Machine-learning estimates, not calculations

{"formula": "cubic LaTe (100)/hexagonal Pm (0001) interface", "xc": "ML-r2SCAN+rVV10", "ideal work of separation [J/m²]": 1.36}
{"formula": "cubic TbHg (111)/hexagonal HfB2 (11-20) interface", "xc": "ML-r2SCAN+rVV10", "ideal work of separation [J/m²]": 3.25}
{"formula": "face-centered cubic Au (100)/B1 NdSb (100) interface", "xc": "ML-r2SCAN+rVV10", "ideal work of separation [J/m²]": 1.73}
{"formula": "B1 CdO (100)/cubic AlP (100) interface", "xc": "ML-r2SCAN+rVV10", "ideal work of separation [J/m²]": 1.79}
{"formula": "tetragonal Nb5Te4 (100)/monoclinic Cu2GeS3 (010) interface", "xc": "ML-r2SCAN+rVV10", "remark": "this method failed a lab check: work of separation", "ideal work of separation [J/m²]": 0.77}
{"formula": "face-centered cubic Pb (111)/cubic RuAl (111) interface", "xc": "ML-r2SCAN+rVV10", "ideal work of separation [J/m²]": 2.91}
{"formula": "monoclinic Cu6Sn5 (100)/face-centered cubic Pd (111) interface", "xc": "ML-r2SCAN+rVV10", "ideal work of separation [J/m²]": 3.25}
{"formula": "cubic CeO2 (110)/orthorhombic SnS (100) interface", "xc": "ML-r2SCAN+rVV10", "ideal work of separation [J/m²]": 0.74}
{"formula": "tetragonal BaTiO3 (100)/tetragonal K2PdCl4 (111) interface", "xc": "ML-r2SCAN+rVV10", "ideal work of separation [J/m²]": 0.37}
{"formula": "Cmcm BaPd(010) on Pnma Ca3AsN(100)", "xc": "ML-r2SCAN+rVV10", "remark": "this method failed a lab check: work of separation", "ideal work of separation [J/m²]": 0.66}
{"formula": "Pm-3m PaIr3(110) on Pnma LaInO3(001)", "xc": "ML-r2SCAN+rVV10", "remark": "this method failed a lab check: work of separation", "ideal work of separation [J/m²]": 3.01}
{"formula": "cubic TiRu (110)/B32 LiGa (111) interface", "xc": "ML-r2SCAN+rVV10", "ideal work of separation [J/m²]": 2.59}
{"formula": "trigonal TiSe2 (0001)/trigonal La2O2Se (0001) interface", "xc": "ML-r2SCAN+rVV10", "remark": "this method failed a lab check: work of separation", "ideal work of separation [J/m²]": 0.47}
{"formula": "cubic YH2 (111)/tetragonal CuAlS2 (110) interface", "xc": "ML-r2SCAN+rVV10", "remark": "this method failed a lab check: work of separation", "ideal work of separation [J/m²]": 1.09}
{"formula": "orthorhombic Ni2Si (100)/tetragonal K2PtCl4 (201) interface", "xc": "ML-r2SCAN+rVV10", "remark": "this method failed a lab check: work of separation", "ideal work of separation [J/m²]": 0.6}
{"formula": "P63/mmc La(0001) on R-3m RbTbSe2(0001)", "xc": "ML-r2SCAN+rVV10", "remark": "this method failed a lab check: work of separation", "ideal work of separation [J/m²]": 0.35}
{"formula": "tetragonal Hf3Ge2 (110)/orthorhombic Al2TiO5 (010) interface", "xc": "ML-r2SCAN+rVV10", "remark": "this method failed a lab check: work of separation", "ideal work of separation [J/m²]": 2.54}
{"formula": "cubic BaMoO3 (110)/cubic Sc3InN (100) interface", "xc": "ML-r2SCAN+rVV10", "ideal work of separation [J/m²]": 2.17}
{"formula": "Cmcm CrB(111) on Fm-3m NiSi2(110)", "xc": "ML-r2SCAN+rVV10", "ideal work of separation [J/m²]": 3.07}
{"formula": "Pm-3m TmIn3(111) on F-43m GaN(111)A", "xc": "ML-r2SCAN+rVV10", "remark": "this method failed a lab check: work of separation", "ideal work of separation [J/m²]": 3.07}
{"formula": "rutile-type IrO2 (100)/tetragonal ZnF2 (110) interface", "xc": "ML-r2SCAN+rVV10", "remark": "this method failed a lab check: work of separation", "ideal work of separation [J/m²]": 1.75}
{"formula": "Im-3m W(111) on Pm-3m TbHg(111)", "xc": "ML-r2SCAN+rVV10", "ideal work of separation [J/m²]": 3.55}
{"formula": "tetragonal Fe2B (101)/ferroelectric orthorhombic HfO2 (100) interface", "xc": "ML-r2SCAN+rVV10", "remark": "this method failed a lab check: work of separation", "ideal work of separation [J/m²]": 1.47}
{"formula": "tetragonal Hf2Si (001)/α-V3S (100) interface", "xc": "ML-r2SCAN+rVV10", "ideal work of separation [J/m²]": 3.95}